Machine-learning estimates, not calculations

## alpha-calcium fluoride, vanadium at an interstitial site complexed with hydrogen at an interstitial site
surrogate hybrid DFT (HSE06) results
binding energy Eb (neutral pair from neutral constituents, positive if bound): 3.11 eV

## HZO [Pc, #7], hafnium-site tungsten complexed with hafnium-site scandium, chemically ordered alloy
surrogate hybrid DFT (HSE06) results
binding energy Eb (Sc_Hf^{-} + W_Hf^{3-} ⇌ (Sc_Hf–W_Hf)^{4-}, positive if bound): -0.29 eV

## beta-Si3N4 [P63/m], Sn on Si's site next to a vacancy of Si
ML-predicted hybrid DFT (HSE06) results
binding energy Eb (Sn_Si^{0} + V_Si^{-} ⇌ (Sn_Si–V_Si)^{-}, positive if bound): 0.82 eV

## zincblende SiGe [F-43m, #216], silicon-site lutetium complexed with germanium-site boron, chemically ordered alloy
ML-predicted hybrid DFT (HSE06) results
binding energy Eb (B_Ge^{-} + Lu_Si^{+} ⇌ (B_Ge–Lu_Si)^{0}, positive if bound): 0.82 eV

## theta-Al2O3 [C2/m], Ge on Al's site next to interstitial Al
surrogate hybrid DFT (HSE06) results
binding energy Eb (Ge_Al^{+} + Al_i^{+} ⇌ (Ge_Al–Al_i)^{2+}, positive if bound): 1.75 eV

## wurtzite gallium(III) nitride [P63mc, #186], gallium-site tantalum complexed with gallium-site silicon
ML-hybrid DFT (HSE06) results
binding energy Eb (neutral pair from neutral constituents, positive if bound): 0.12 eV

## monoclinic hafnia [P21/c, #14], copper at an interstitial site complexed with oxygen-site fluorine
ML-estimated hybrid DFT (HSE06) results
binding energy Eb (F_O^{-} + Cu_i^{-} ⇌ (F_O–Cu_i)^{2-}, positive if bound): 1.06 eV

## monoclinic ZrO2 [P21/c], Ta on Zr's site next to Ta on Zr's site
estimated hybrid DFT (HSE06) results
binding energy Eb (Ta_Zr^{0} + Ta_Zr^{0} ⇌ (Ta_Zr–Ta_Zr)^{0}, positive if bound): 0.16 eV

## hexagonal La2O3 [P-3m1], interstitial H next to interstitial Li
surrogate hybrid DFT (HSE06) results
binding energy Eb (H_i^{-} + Li_i^{+} ⇌ (H_i–Li_i)^{0}, positive if bound): 0.31 eV

## rocksalt magnesia, magnesium-site tin complexed with magnesium-site indium
estimated hybrid DFT (HSE06) results
binding energy Eb (In_Mg^{0} + Sn_Mg^{-} ⇌ (In_Mg–Sn_Mg)^{-}, positive if bound): 0.54 eV

## B3 aluminum arsenide, fluorine at an interstitial site complexed with aluminum-site beryllium
surrogate hybrid DFT (HSE06) results
binding energy Eb (Be_Al^{-} + F_i^{-} ⇌ (Be_Al–F_i)^{2-}, positive if bound): -0.41 eV

## rhombohedral LAO, lanthanum-site nickel complexed with lanthanum-site gallium
estimated hybrid DFT (HSE06) results
binding energy Eb (Ga_La^{-} + Ni_La^{2-} ⇌ (Ga_La–Ni_La)^{3-}, positive if bound): 0.52 eV

## Si2N2O [Cmc21], C on N's site next to interstitial K
ML-estimated hybrid DFT (HSE06) results
binding energy Eb (C_N^{-} + K_i^{-} ⇌ (C_N–K_i)^{2-}, positive if bound): -0.25 eV

## 4H-silicon carbide, silicon-site gallium complexed with silicon-site chlorine
ML-predicted hybrid DFT (HSE06) results
binding energy Eb (neutral pair from neutral constituents, positive if bound): 2.64 eV

## rutile GeO2 [P42/mnm], I on O's site next to interstitial Mn
estimated hybrid DFT (HSE06) results
binding energy Eb (I_O^{+} + Mn_i^{0} ⇌ (I_O–Mn_i)^{+}, positive if bound): 0.2 eV

## hafnon (hafnium orthosilicate), silicon-site scandium complexed with silicon-site magnesium
surrogate hybrid DFT (HSE06) results
binding energy Eb (Mg_Si^{+} + Sc_Si^{0} ⇌ (Mg_Si–Sc_Si)^{+}, positive if bound): 0.74 eV

## 3C-gallium(III) phosphide, sodium at an interstitial site complexed with gallium-site tin
ML-hybrid DFT (HSE06) results
binding energy Eb (neutral pair from neutral constituents, positive if bound): -0.01 eV

## IGZO [P2/m, #10], indium-site tungsten complexed with zinc-site silver, chemically ordered alloy
ML-predicted hybrid DFT (HSE06) results
binding energy Eb (Ag_Zn^{0} + W_In^{3+} ⇌ (Ag_Zn–W_In)^{3+}, positive if bound): 0.15 eV

## zincblende indium(III) phosphide [F-43m, #216], vanadium at an interstitial site complexed with phosphorus-site sulfur
surrogate hybrid DFT (HSE06) results
binding energy Eb (S_P^{+} + vanadium_i^{0} ⇌ (S_P–vanadium_i)^{+}, positive if bound): 0.15 eV

## diamond cubic Si [Fd-3m], Pd on Si's site next to Pt on Si's site
ML-hybrid DFT (HSE06) results
binding energy Eb (Pd_Si^{+} + Pt_Si^{+} ⇌ (Pd_Si–Pt_Si)^{2+}, positive if bound): 0.8 eV

## BN [F-43m], Si on B's site next to interstitial Ni
surrogate hybrid DFT (HSE06) results
binding energy Eb (Si_B^{+} + Ni_i^{2-} ⇌ (Si_B–Ni_i)^{-}, positive if bound): 2.93 eV

## wurtzite AlN [P63mc], Se on N's site next to a vacancy of Al
ML-hybrid DFT (HSE06) results
binding energy Eb (Se_N^{+} + V_Al^{0} ⇌ (Se_N–V_Al)^{+}, positive if bound): 3.13 eV

## c-indium(III) oxide, indium-site vacancy complexed with oxygen-site sulfur
estimated hybrid DFT (HSE06) results
binding energy Eb (S_O^{4+} + V_In^{+} ⇌ (S_O–V_In)^{5+}, positive if bound): 6.71 eV

## cubic gallium(III) arsenide, gallium-site magnesium complexed with gallium-site germanium
estimated hybrid DFT (HSE06) results
binding energy Eb (Ge_Ga^{+} + Mg_Ga^{-} ⇌ (Ge_Ga–Mg_Ga)^{0}, positive if bound): 0.29 eV

## monoclinic gallium(III) oxide, gallium-site tantalum complexed with gallium-site rhenium
estimated hybrid DFT (HSE06) results
binding energy Eb (Re_Ga^{2+} + Ta_Ga^{2+} ⇌ (Re_Ga–Ta_Ga)^{4+}, positive if bound): -1.31 eV

## low quartz (silicon dioxide), oxygen self-interstitial complexed with silicon-site yttrium
estimated hybrid DFT (HSE06) results
binding energy Eb (Y_Si^{0} + O_i^{+} ⇌ (Y_Si–O_i)^{+}, positive if bound): 2.17 eV

## wurtzite ZnO [P63mc], Na on Zn's site next to interstitial Cl
estimated hybrid DFT (HSE06) results
binding energy Eb (neutral pair from neutral constituents, positive if bound): 3.45 eV

## CuAu-I ordered InGaAs2, arsenic-site sulfur complexed with gallium-site barium, chemically ordered alloy
ML-hybrid DFT (HSE06) results
binding energy Eb (neutral pair from neutral constituents, positive if bound): 1.24 eV

## ceria (cerium dioxide), nickel at an interstitial site complexed with cerium-site niobium
surrogate hybrid DFT (HSE06) results
binding energy Eb (EF = Ev + Eg/2, positive if bound): 0.47 eV

## sphalerite zinc(II) selenide, carbon at an interstitial site complexed with zinc-site copper
estimated hybrid DFT (HSE06) results
binding energy Eb (Cu_Zn^{-} + C_i^{0} ⇌ (Cu_Zn–C_i)^{-}, positive if bound): 0.49 eV

## 2H-tungsten diselenide, tungsten-site rhenium complexed with tungsten-site rhenium
surrogate hybrid DFT (HSE06) results
binding energy Eb (Re_W^{0} + Re_W^{0} ⇌ (Re_W–Re_W)^{0}, positive if bound): 0.47 eV

## C-type yttria, yttrium-site zinc complexed with yttrium-site hafnium
ML-estimated hybrid DFT (HSE06) results
binding energy Eb (Hf_Y^{0} + Zn_Y^{3-} ⇌ (Hf_Y–Zn_Y)^{3-}, positive if bound): 0.48 eV